Estimated by a model fitted to DFT

Compound & Case & Method & Remark & CBM-referenced depth of ε(+7/+5) [eV] \\
\hline
monoclinic HfO2 & complex of phosphorus substituting for oxygen and titanium substituting for hafnium & ML-estimated HSE06 & shallow levels aren't counted & 4.56 \\